This document contains no calculations or measurements, only machine-learned estimates of what each named method would give. Some random noise has been added.

For the Ti interstitial bound to the vacancy-dopant cluster N4V in silicon, we find the ML-predicted HSE06 interstitial binding energy (relative to the existing neutral cluster and a distant neutral interstitial, positive if bound) to be 0.5 eV.
Estimated pair binding energy for the 1NN complex of Cd at a site normally held by Ge with the In_Si substitutional defect in SiGe, ordered as zinc blende (the real alloy is random) (remark: all defects neutral) (ML-predicted HSE06): 0.45 eV.
As for the complex formed when the B_i defect joins a dopant-vacancy complex of composition Sb4V in germanium, the neutral-interstitial binding energy with ML-predicted HSE06 comes out at about 2.9 eV.
The complex binding energy (sum of the two neutral formation energies minus that of the neutral pair) obtained with ML-predicted HSE06 for the first-neighbour pair formed by the In_Ge substitutional defect and substitutional S on the Si site in SiGe is 2.10 eV.
At the ML-predicted HSE06 level, the interstitial binding energy (relative to the existing neutral cluster and a distant neutral interstitial, positive if bound) for a single Na interstitial added to a monovacancy with four N substituted in its first shell in silicon is about 3.34 eV.
At the ML-predicted HSE06 level, the total association energy (energy released when the vacancy and all dopants come together, all species neutral) for a cluster of one N and two B substituted next to a vacancy in Ge is 1.8 eV.
ML-predicted HSE06 | a defect pair in SiGe, ordered as zinc blende (the real alloy is random) with Be on the Si sublattice next to the Cu-on-Si substitution (remark: all defects neutral) | defect-defect binding energy | about 0.6 eV
ML-predicted HSE06 puts the interstitial-to-cluster binding energy for a single Nb interstitial attached to a vacancy with three Zn on neighbouring lattice sites in Si (remark: all defects neutral) at 2.2 eV.
For the binding energy (energy released when two neutral defects form a neutral pair) of Si with an interstitial Ni atom sitting right next to the Zr interstitial, ML-predicted HSE06 yields about 1.23 eV.
Question: For an extra O atom between lattice sites and In occupying one Si site side by side in SiGe, what is the binding energy (drop in energy from two distant neutral defects to one neutral pair) in ML-predicted HSE06? Answer: 0.1 eV.
